Estimates for ideal, clean interfaces

* NiTe2(0001) (P-3m1)/GaN(111)A (F-43m) junction: ML-estimated r2SCAN+rVV10 (remark: this method failed a lab check: work of separation) work of separation W_sep 1.09 J m⁻²
* LuMg(100) (Pm-3m)/LiRhO2(10-14) (R-3m) junction: ML-estimated r2SCAN+rVV10 (remark: this method failed a lab check: work of separation) work of separation W_sep 4.09 J m⁻²
* V3B4(112) (Immm)/TiO2(101) (I41/amd) junction: ML-estimated r2SCAN+rVV10 (remark: this method failed a lab check: work of separation) work of separation W_sep 1.33 J m⁻²
* CdZnTe2(112) (P-4m2) [zincblende (110)]/KSmS2(10-14) (R-3m) junction: ML-estimated r2SCAN+rVV10 work of separation W_sep 0.39 J m⁻²
* NbRu(110) (P4/mmm)/WC(10-11) (P-6m2) junction: ML-estimated r2SCAN+rVV10 work of separation W_sep 5.29 J m⁻²
* Fm-3m SnTe(111) on C2/c ZrMo2O8(20-1): ML-estimated r2SCAN+rVV10 work of separation W_sep 0.44 J m⁻²
* PtTe2(0001) (P-3m1)/V(100) (Im-3m) junction: ML-estimated r2SCAN+rVV10 work of separation W_sep 2.18 J m⁻²
* Ta4AlC3(0001) (P63/mmc)/Pd7Se2(001) (P21/c) junction: ML-estimated r2SCAN+rVV10 work of separation W_sep 4.13 J m⁻²
* FeB(210) (Pnma)/SrNb4O6(001) (P4/mmm) junction: ML-estimated r2SCAN+rVV10 work of separation W_sep 1.46 J m⁻²
* FePt(101) (P4/mmm)/Te2SO7(110) (Pmn21) junction: ML-estimated r2SCAN+rVV10 (remark: this method failed a lab check: work of separation) work of separation W_sep 0.96 J m⁻²
* Ti2C(100) (Fd-3m)/ZrSi(010) (Cmcm) junction: ML-estimated r2SCAN+rVV10 work of separation W_sep 2.89 J m⁻²
* Al(001) bonded to GeO2(101) (rutile structure): ML-estimated r2SCAN+rVV10 (remark: this method failed a lab check: a work of adhesion's change between two substrates) work of separation W_sep 2.71 J m⁻²
* CuPd(110) bonded to Ni2Si(100) (Co2Si structure): ML-estimated r2SCAN+rVV10 (remark: this method has passed no lab check, and failed one on pairs that react) work of separation W_sep 3.56 J m⁻²
* Nb3Sn(110) (Pm-3n)/Sr2SnS4(100) (Ama2) junction: ML-estimated r2SCAN+rVV10 (remark: this method failed a lab check: work of separation) work of separation W_sep 2.58 J m⁻²
* Pd(110) (Fm-3m)/ThP(100) (Fm-3m) junction: ML-estimated r2SCAN+rVV10 work of separation W_sep 3.41 J m⁻²
* MgAs4(100) (P41212)/TlCl(100) (Pm-3m) junction: ML-estimated r2SCAN+rVV10 work of separation W_sep 0.31 J m⁻²
* LaRh2(100) (Fd-3m)/La2BiO2(101) (I4/mmm) junction: ML-estimated r2SCAN+rVV10 work of separation W_sep 1.97 J m⁻²
* Li(110) (Im-3m)/CrO2(110) (P42/mnm) junction: ML-estimated r2SCAN+rVV10 work of separation W_sep 3.44 J m⁻²
* ScPt(111) (Pm-3m)/NiGe(101) (Pnma) junction: ML-estimated r2SCAN+rVV10 work of separation W_sep 2.86 J m⁻²
* Nb3Sn(110) (Pm-3n)/ZrO2(110) (Pca21) junction: ML-estimated r2SCAN+rVV10 (remark: this method failed a lab check: work of separation) work of separation W_sep 2.51 J m⁻²
* CaNb2O4(011) (Pbcm)/BN(0001) (P63/mmc) junction: ML-estimated r2SCAN+rVV10 work of separation W_sep 0.61 J m⁻²
* LaH2(111) (Fm-3m)/CaGeN2(110) (I-42d) junction: ML-estimated r2SCAN+rVV10 (remark: this method failed a lab check: work of separation) work of separation W_sep 1.92 J m⁻²
* ZrMo2(111) (Fd-3m)/Ta2O5(100) (C2/c) junction: ML-estimated r2SCAN+rVV10 (remark: this method failed a lab check: work of separation) work of separation W_sep 2.55 J m⁻²
* Pnma Cr3C2(001) on Pm-3m NdCd(110): ML-estimated r2SCAN+rVV10 work of separation W_sep 3.21 J m⁻²